Estimates, from a fitted model

Columns: ML-estimated lattice parameter c [ångströms]; ML-estimated Debye temperature θ_D [K]; ML-estimated compression modulus [GPa]; ML-estimated volume per atom V₀ [Å³/atom]; ML-estimated polycrystalline shear modulus [GPa]
Nb2P0.79S0.21N [#194] is 10.89 462 222 13.24 120
Nb2Ge0.38As0.62C [#194] is 13.54 487 208 14.01 120
AgSe2Sm [#166] is 9.21 206 55 25.0 24
CdEu2 [#139] is 8.35 144 19.5 36.8 13
FeKTe2 [R-3m] is 11.83 159 20.7 32.2 10
O4SeTl6 [#128] is 10.34 121 25.4 22.2 9
ErAl6Ge6 [P6/mmm] is 12.29 346 77 19.61 42
Zn0.198Cd0.022Ni0.74Pd1.04 [#123] is 6.81 323 173 13.36 59
Ge2Sc2Yb [#164] is 7.19 302 74 21.6 46
MgGaCu [P-62m] is 4.315 343 78 15.82 36
ScGa4Rh9 [I4/mcm] is 7.65 345 207 14.26 76
Ca4Ir2Sb4Sr [#130] is 8.33 229 55 27.2 30
H10IrN4 [#109] is 6.59 345 23.0 8.57 14
AgZn2GaS4 [I-42m] is 10.51 302 73 20.5 28
In9Ir8Sm26 [#127] is 7.13 194 63 26.9 29
Mo4SiZr9 [#194] is 6.90 272 131 20.0 47
Bi5Lu3Mn [#193] is 6.91 138 62 27.0 20
GaMgO5Zn2 [#194] is 25.89 502 155 11.19 57
Ni0.09Co1.91B [I4/mcm] is 6.51 561 238 8.92 110
AlPS5 [P4/mmm] is 8.03 243 14.7 24.7 10
Li3SmSb2 [P-3m1] is 7.51 294 43.8 21.7 34
Co2Ge2Mg [#139] is 8.75 407 116 14.53 66
Ca0.71Ru0.29Ti0.702Pd0.298As2 [#139] is 11.87 293 84 19.28 44
BCu2Ni2Y [#191] is 6.82 399 143 12.91 66